Machine-learning estimates for known or invented materials.

Task: estimate the ML-r²SCAN result for NaGdTiO4 in P4/nmm (remark: without LO-TO splitting).
Answer: highest Γ-point phonon frequency 879 cm⁻¹

Q: What does ML-r²SCAN give for Pb2CaGe4As2O14 in I-42m (remark: without LO-TO splitting)?
A: The highest Γ-point phonon frequency is 889 cm⁻¹.